Surrogate-model predictions

cubic ScB₁₂(111)/rock-salt NaI(100) was studied in estimated r2SCAN+rVV10 (remark: this method failed a lab check: work of separation), where its work of separation per unit area equals 0.38 J/m^2.
Within estimated r2SCAN+rVV10, orthorhombic W₂C(101)/tetragonal Ti₅Si₄(100) is found to have a work of separation per unit area of 4.87 J/m^2.
Within estimated r2SCAN+rVV10, Fm-3m HfC(100) on R-3m KSmS2(10-14) (remark: this method failed a lab check: work of separation) is found to have a work of separation per unit area of 0.63 J/m^2.
Within estimated r2SCAN+rVV10, I-4 Ni3P(110) on I-42d CuInTe2(110) (remark: this method failed a lab check: work of separation) is found to have a work of separation per unit area of 1.24 J/m^2.
orthorhombic CaH₂(011)/orthorhombic BaB₂Se₆(001) was studied in estimated r2SCAN+rVV10, where its work of separation per unit area equals 0.42 J/m^2.
Within estimated r2SCAN+rVV10, hexagonal Ru(101̄1)/bcc Mo(110) is found to have a work of separation per unit area of 6.11 J/m^2.
tetragonal FePt(001)/chalcopyrite MgGeAs₂(110) was studied in estimated r2SCAN+rVV10 (remark: this method failed a lab check: work of separation), where its work of separation per unit area equals 2.8 J/m^2.
Pm-3m CoAl(110) on P6/mmm NbAu2(10-10) was studied in estimated r2SCAN+rVV10, where its work of separation per unit area equals 4.12 J/m^2.
Within estimated r2SCAN+rVV10, hexagonal TlInS₂(0001)/cubic SrTiO₃(100) is found to have a work of separation per unit area of 0.3 J/m^2.
Within estimated r2SCAN+rVV10, NiAs-type RhTe(101̄0)/CrB-type NiB(010) is found to have a work of separation per unit area of 1.23 J/m^2.
Within estimated r2SCAN+rVV10, R-3c LaCuO3(01-12) on Pn-3m Ag2O(100) (remark: this method failed a lab check: work of separation) is found to have a work of separation per unit area of 1.52 J/m^2.
perovskite Ti₃AlC(111)/trigonal Pd₃P₂S₈(0001) was studied in estimated r2SCAN+rVV10 (remark: this method failed a lab check: work of separation), where its work of separation per unit area equals 1.66 J/m^2.
cubic ScS(100)/rhombohedral LaAlO₃(011̄2) was studied in estimated r2SCAN+rVV10 (remark: this method failed a lab check: work of separation), where its work of separation per unit area equals 1.56 J/m^2.
Within estimated r2SCAN+rVV10, cubic HfRu(110)/trigonal Ag₂F(011̄1) is found to have a work of separation per unit area of 2.74 J/m^2.
Fm-3m Ca(111) on P213 RhSi(111) was studied in estimated r2SCAN+rVV10, where its work of separation per unit area equals 3.15 J/m^2.
orthorhombic Nb₂C(201)/hexagonal NbSe₂(0001) was studied in estimated r2SCAN+rVV10, where its work of separation per unit area equals 2.12 J/m^2.